The numbers that follow are not calculations or measurements: all are machine-learned estimates of what the specified method would give. Some random noise has been added.

In this work, the relaxed separation energy per unit area for TiN(001)/CoSi(001) (FeSi structure) with an amount of P equivalent to 0.56 ML between film and substrate (remark: not checked against measurements) at the ML-r2SCAN level is 1.2 J/m².
Using ML-HSE06, we find that the neutral-pair binding energy for a complex of the vanadium-on-Ga substitution and an interstitial Zn atom at nearest-neighbour separation in crystalline InGaZnO4, with Ga and Zn ordered in rows is -0.1 eV.
The value we adopt for the ML-HSE06 defect-defect binding energy of Fe occupying one Si site in the first coordination shell of an extra Cr atom between lattice sites in SiGe, ordered as zinc blende (the real alloy is random) (remark: all defects neutral) is 2.4 eV.
The ML-HSE06 value of the binding energy for a pair of adjacent defects in anatase TiO2 comprising a vacant O site and the Ag interstitial (remark: all defects neutral) is 1.3 eV.
What does ML-HSE06 give for the defect-pair binding energy (all species neutral, positive for attraction) of an extra Sc atom between lattice sites adjacent to Se on the N sublattice in BN (P63/mmc)? 0.70 eV.
For interstitial Al with Pt occupying one Si site as its nearest neighbour in Si (Fd-3m), we find the ML-HSE06 pairing energy (isolated neutral defects minus neutral pair, positive if bound) to be 2.5 eV.
Note that the ML-r2SCAN+rVV10 relaxed film-substrate work of separation for Pt(111)/rock salt-type VN(001) with 11.9 atoms/nm² of N between film and substrate (remark: this method has passed no lab check, and failed one on pairs that react) is 0.7 J/m2.
Turning to Zn on a host lattice site where TaGe2 meets Si(110) (remark: an idealized interface), the ML-r2SCAN dopant segregation energy (positive if the dopant prefers the semiconductor interior to every interface site) amounts to -1.9 eV.
ML-r2SCAN work of separation after relaxation for the Sb(0001)/NiSi(111) (MnP structure) junction incorporating Ti at 0.57 monolayer coverage (remark: not checked against measurements): 1.7 J/m2.
This section concerns a complex of Mg occupying one Si site and one O atom in an interstitial position at nearest-neighbour separation in silicon (remark: all defects neutral), whose defect-pair binding energy in ML-HSE06 is 1.3 eV.
When the W_i defect with substitutional W on the Si site as its nearest neighbour in SiGe (F-43m) is treated with ML-HSE06, the binding energy (neutral pair relative to its separate neutral parts, positive if bound) is 2.5 eV.
We consider an interstitial H atom adjacent to a substitutional Te atom in germanium, for which the ML-HSE06 defect-pair binding energy (all species neutral, positive for attraction) is 1.1 eV.
The short answer is that the ML-r2SCAN+rVV10 film-substrate work of separation (including relaxation, with the impurity remaining on the surface where it is more stable) for the Pd(001)-on-W-ended W2B(001) (CuAl2 structure) interface carrying C at 1.6 atoms per nm² (remark: this method has passed no lab check, and failed one on pairs that react) is 5.42 J/m2.
The predicted interfacial segregation energy for a single Sc interstitial at the buried interface of Na-covered SiGe(001) (remark: an idealized interface), using ML-r2SCAN, is -2.25 eV.
Here the pair binding energy for the S monovacancy in zinc-blende ZnS after capturing the Cu interstitial (remark: all defects neutral) is given by ML-HSE06 as 2.6 eV.
Entry for Te at a site normally held by Se adjacent to the Bi-on-W substitution in WSe2 (P63/mmc): ML-HSE06 binding energy (energy released when two neutral defects form a neutral pair) = 0.10 eV.
System: a complex of the Hf-on-Si substitution and the Hf_Si substitutional defect at nearest-neighbour separation in silicon; functional: ML-HSE06; neutral binding energy (referenced to the two isolated neutral defects, positive if pairing is favoured): about 1.8 eV.
